Machine-learning estimates, not calculations

c-BN, complex of the Sn-on-B substitution and substitutional Si on the B site at nearest-neighbour separation / ML-predicted HSE06 / stabilization energy of the pair in Si_B(0) + Sn_B(-1) → Si_B–Sn_B(-1) 1.27 eV
zinc-blende ZnSe, Ta at a site normally held by Zn as a nearest neighbour of an interstitial N atom / estimated HSE06 / charge-conserving binding energy for Ta_Zn(+1) + N_i(-1) → Ta_Zn–N_i(0) 1 eV
wurtzite GaN (space group P63mc), interstitial Li next to interstitial O / ML-estimated HSE06 / complex binding energy, Li_i(+1) + O_i(0) → Li_i–O_i(+1) 0.55 eV
θ-Al2O3, C_O-Mn_Al pair / ML-HSE06 / stabilization energy of the pair in C_O(+2) + Mn_Al(0) → C_O–Mn_Al(+2) 1.77 eV
β-Si3N4, nearest-neighbour configuration of K at a site normally held by Si and substitutional Li on the Si site / ML-predicted HSE06 / complex binding energy with E_F at mid-gap 0.08 eV
CuAu-I ordered InGaAs2 (space group P-4m2), nearest-neighbor pair of a Ti atom occupying an In site and substitutional Cl on the As sublattice, an ordered alloy / surrogate HSE06 / binding energy with pair and constituents neutral 0.32 eV
crystalline InGaZnO4, with Ga and Zn ordered in rows, first-neighbour pair formed by the Cr_i defect and Ta at a site normally held by Zn / surrogate HSE06 / binding energy for Ta_Zn(+3) + Cr_i(+3) → Ta_Zn–Cr_i(+6) -2.11 eV
germanium, nearest-neighbor pair of a N atom at an interstitial site and an As_Ge substitution / ML-predicted HSE06 / binding energy with the Fermi level at the valence band's top -0.04 eV
rutile TiO2, Hf on Ti's site next to interstitial Li / ML-HSE06 / binding energy with pair and constituents neutral -0.1 eV
rock-salt MgO, Ti_Mg substitutional defect with the S_O substitutional defect as its nearest neighbour / estimated HSE06 / binding energy of the complex formed via S_O(0) + Ti_Mg(+1) → S_O–Ti_Mg(+1) 0.36 eV
rutile SnO2, Lu on the Sn sublattice paired with the Cr interstitial at nearest-neighbour distance / ML-estimated HSE06 / pair binding energy at total charge +1 1.34 eV
Si2N2O (space group Cmc21), Mg on Si's site next to N on Si's site / ML-estimated HSE06 / pair binding energy at total charge +2 0.95 eV